Within ML-r²SCAN+rVV10, AlGaAs2(001) [zincblende (100)] on top of SrMg(110) (remark: this method failed a lab check) is found to have an ideal work of separation (W_sep) of 1.59 J/m2.
crystalline HfN on amorphous HfO2 with 7 O/nm² between them was studied in ML-r²SCAN (remark: a learned potential made the glass; this method failed a lab check), where its Φm,eff equals 4.10 eV.
Fm-3m Ag(111) on Fm-3m CdO(100) was studied in ML-r²SCAN+rVV10 (remark: this method failed a lab check), where its ideal work of separation (W_sep) equals 1.15 J/m2.
Ru7Ta (201) (P4/mmm) was studied in ML-r²SCAN, where its specific surface energy equals 2.83 J/m2.
The (100) surface of Y2TeSe2 (Pnma) was studied in ML-r²SCAN+rVV10, where its ionization potential (IP) equals 5.60 eV.
Ba6RhSe2I3 (P-31m) was studied in ML-r²SCAN+rVV10, where its E_form equals -1.66 eV per atom.
amorphous TiO₂-La₂O₃-Ta₂O₅ (molar ratio 88.9:9.4:1.7) was studied in ML-r²SCAN (remark: a learned potential made the glass), where its ε(0) equals 30.2.
Ba3Ga3TaSi2O14 (barium tantalum gallium silicate) (P321) (temperature: 300 K) was studied in ML-r²SCAN, where its lattice thermal conductivity κl in the absence of isotopic disorder equals 2.96 W/m-K.
Within ML-r²SCAN, a dilute Ag impurity in Nb (columbium) is found to have a solution enthalpy referenced to the pure solute element of 0.70 eV.
Within ML-r²SCAN+rVV10 with HSE06 band edges, MgF2(110) with a Zn(0001) overlayer is found to have a barrier height ΦBn of 2.41 eV.
ZnSi6P2 (Pnc2) was studied in ML-HSE06 with spin-orbit coupling where it matters, averaged at 300 K, over all directions, where its avg. mh* at the HSE06 level equals 0.38 m_0.
Within ML-r²SCAN+rVV10 with HSE06 band edges, LiRhO2(0001) deposited on InGaO3(10-12) is found to have a valence band offset Ev(LiRhO2) − Ev(InGaO3) of 2.47 eV.